Rough figures, taken from calculations and perturbed at random.

Turning to P in place of Ge or Si at the interface of Ge on Si(110) (1.59×10¹⁴ per cm²), the approximate HSE06 partitioning energy (bulk Ge minus bulk Si) amounts to about 0.07 eV.
With the approximate r2SCAN functional, the energy of partitioning from GaAs into Al₀.₂₅Ga₀.₇₅As for interfacial Zn occupying Al or Ga lattice sites in the Al₀.₂₅Ga₀.₇₅As/GaAs(001) heterostructure (1.56 x 10^14 cm^-2) works out to 0.0 eV.
For Al_Ge or Al_Si at the Si₀.₇₅Ge₀.₂₅/Si(110) interface (1.19 x 10^14 cm^-2) (remark: the alloy is an ordered stand-in), the approximate HSE06 ΔE for impurity transfer (bulk Si → bulk Si₀.₇₅Ge₀.₂₅) is -0.3 eV.
With the approximate r2SCAN functional, the ΔE for impurity transfer (bulk Si → bulk Si₀.₇₅Ge₀.₂₅) for Be_Ge or Be_Si at the Si₀.₇₅Ge₀.₂₅/Si(110) interface (1.19 x 10^14 cm^-2) (remark: the alloy is an ordered stand-in) works out to about -0.2 eV.
The short answer is that the approximate r2SCAN energy of partitioning from In₀.₅Ga₀.₅As into In₀.₅Al₀.₅As for substitutional Ge on the Al, Ga or In site at the In₀.₅Al₀.₅As/In₀.₅Ga₀.₅As(001) heterointerface (1.44 x 10^14 cm^-2) is about 0.2 eV.
If you need the energy of partitioning from GaAs into Al₀.₅Ga₀.₅As for interfacial Be occupying Al or Ga lattice sites in the Al₀.₅Ga₀.₅As/GaAs(001) heterostructure (1.56 x 10^14 cm^-2), approximate r2SCAN gives 0.2 eV.
With approximate r2SCAN, the energy of partitioning from GaN into AlN for interfacial In occupying Al or Ga lattice sites in the AlN/GaN(0001) heterostructure (2.85 x 10^14 cm^-2) is about -0.1 eV.
With approximate r2SCAN, the energy of partitioning from GaAs into AlAs for Se in place of As at the interface of AlAs on GaAs(001) (1.56×10¹⁴ per cm²) is -0.10 eV.
If you need the energy of partitioning from GaAs into In₀.₂₅Ga₀.₇₅As for the In₀.₂₅Ga₀.₇₅As/GaAs(001) heterostructure with an interfacial As atom replaced by Te (1.56 x 10^14 cm^-2), approximate r2SCAN gives about 0.0 eV.
The short answer is that the approximate HSE06 energy of partitioning from GaAs into In₀.₅Ga₀.₅P for interfacial C occupying As or P lattice sites in the In₀.₅Ga₀.₅P/GaAs(001) heterostructure (1.56 x 10^14 cm^-2) is 0.3 eV.
For the ΔE for impurity transfer (bulk Si → bulk Si₀.₇₅Ge₀.₂₅) for C_Ge or C_Si at the Si₀.₇₅Ge₀.₂₅/Si(110) interface (1.19 x 10^14 cm^-2) (remark: the alloy is an ordered stand-in), the approximate HSE06 value is about -0.01 eV.
